{"compound": "Ba2CaSn9O12", "space_group": "P2", "method": "ML-r²SCAN", "ε∞ (r2SCAN)": 5.4}
{"compound": "MoSi2 on c-BN(110)", "method": "ML-r²SCAN", "interfacial energy [J m⁻²]": 4.3}
{"compound": "amorphous Al-Zn-O (cation ratio Al:Zn = 94:6)", "method": "ML-r²SCAN with HSE06's shift", "remark": "a learned potential made the glass; this method failed a lab check", "predicted optical band gap Eg from the Tauc plot [eV]": 5.1}
{"compound": "amorphous HfO2 covered by crystalline CdCr", "method": "ML-r²SCAN", "remark": "a learned potential made the glass; this method failed a lab check", "effective gate work function φm,eff [eV]": 3.9}
{"compound": "Nb12Ga3Sb(312)", "space_group": "Fm-3", "method": "ML-r²SCAN", "surface energy [J m⁻²]": 2.1}
{"compound": "InAlP2(001)–NiBi2 interface", "method": "ML-r²SCAN with HSE06 band edges", "remark": "this method failed a lab check", "n-type Schottky barrier [eV]": 1.2}
{"compound": "Cs2BaGeO4", "space_group": "R3c", "method": "ML-r²SCAN", "ε∞ (r2SCAN)": 3.1}
{"compound": "amorphous HfO2 covered by crystalline RuN, with 2 O/nm² at the interface", "method": "ML-r²SCAN", "remark": "a learned potential made the glass; this method failed a lab check", "effective gate work function φm,eff [eV]": 4.9}